# Values estimated by a neural network for known or invented materials (not first-principles results)

Be₂AlCN in P3m1, trigonal by ML-r²SCAN => predicted band-gap energy (incl. SOC) 2.11 eV
Ba₃La₂Pd₄Zn₂ in P-3m1, trigonal by ML-r²SCAN+rVV10 => predicted band-gap energy (incl. SOC) 0.00 eV
Cs₇ScBrClO₄ in Cmmm, orthorhombic by ML-HSE06 => predicted band-gap energy (incl. SOC) 3.07 eV
Si2Bi4Pd3Pb3Au2 in P2/m by ML-r²SCAN => predicted band-gap energy (incl. SOC) 0.00 eV
TlHfSe2 in P-3m1 by ML-r²SCAN+rVV10 => predicted band-gap energy (incl. SOC) 0.00 eV
Mg2Sc3Pt3 in P63/mcm by ML-r²SCAN => predicted band-gap energy (incl. SOC) 0.00 eV
Mg2TeS in R3m by ML-r²SCAN+rVV10 => predicted band-gap energy (incl. SOC) 1.73 eV
Ga4Sb3As in P-43m by ML-HSE06 => predicted band-gap energy (incl. SOC) 0.20 eV
Mg₆Ta₃Zn₄P₂N₁₅ in P2₁/m, monoclinic by ML-r²SCAN => predicted band-gap energy (incl. SOC) 2.01 eV
Ta₂NbO₈ in C2, monoclinic by ML-HSE06 => predicted band-gap energy (incl. SOC) 2.98 eV
Hf2TiPd4Ge4 in R-3m by ML-r²SCAN => predicted band-gap energy (incl. SOC) 0.00 eV
Nd6Tc3P2PdO20 in P4nc by ML-HSE06 (remark: 4f levels left out) => predicted band-gap energy (incl. SOC) 1.90 eV
Cs₂I₄O₁₁ in P2₁/c, monoclinic by ML-r²SCAN => predicted band-gap energy (incl. SOC) 3.41 eV
Ag₃In(PSe₄)₂ in C2/m, monoclinic by ML-HSE06 => predicted band-gap energy (incl. SOC) 1.40 eV
SrCoAl₄ in Cmcm, orthorhombic by ML-r²SCAN => predicted band-gap energy (incl. SOC) 0.00 eV
LuBi₂O₄Cl in P4/mmm, tetragonal by ML-r²SCAN => predicted band-gap energy (incl. SOC) 1.66 eV
Lu₂Mg₃C₃O₁₁ in P31m, trigonal by ML-GW (G0W0@r²SCAN) => predicted band-gap energy (incl. SOC) 7.44 eV
Pd₄AgBi in C2/m, monoclinic by ML-r²SCAN => predicted band-gap energy (incl. SOC) 0.00 eV
Li₂BiIO₆ in R-3, rhombohedral by ML-r²SCANh => predicted band-gap energy (incl. SOC) 2.95 eV
CaTaPdF₁₁ in R-3, rhombohedral by ML-r²SCAN => predicted band-gap energy (incl. SOC) 2.88 eV
Mg7In6Ag21Hg in Pm-3m by ML-r²SCAN => predicted band-gap energy (incl. SOC) 0.00 eV
Mg₂ZnGa₂ in C2/m, monoclinic by ML-r²SCAN => predicted band-gap energy (incl. SOC) 0.00 eV
NiAu₂F₈ in P4/mcc, tetragonal by ML-HSE06 => predicted band-gap energy (incl. SOC) 3.63 eV
La₃YO₆ in C2/c, monoclinic by ML-HSE06 => predicted band-gap energy (incl. SOC) 5.17 eV
MgHfPtGa in F-43m by ML-HSE06 => predicted band-gap energy (incl. SOC) 0.00 eV
LaInSb₂ in P4/mmm, tetragonal by ML-HSE06 => predicted band-gap energy (incl. SOC) 0.00 eV
Sr2InSbTe5 in Pnma by ML-r²SCAN+rVV10 => predicted band-gap energy (incl. SOC) 0.84 eV
Ca₅AlTe₆ in C2/m, monoclinic by ML-HSE06 => predicted band-gap energy (incl. SOC) 0.35 eV
Ba₃AlCl₃F₆ in P6₃/m, hexagonal by ML-HSE06 => predicted band-gap energy (incl. SOC) 7.39 eV
RbCuNpSe₃ in Cmcm, orthorhombic by ML-r²SCAN+rVV10 => predicted band-gap energy (incl. SOC) 0.71 eV
Zn₁₄AuGa in Amm2, orthorhombic by ML-r²SCAN => predicted band-gap energy (incl. SOC) 0.00 eV
ZrTe₂O₈ in Pmn2₁, orthorhombic by ML-GW (G0W0@r²SCAN) => predicted band-gap energy (incl. SOC) 4.11 eV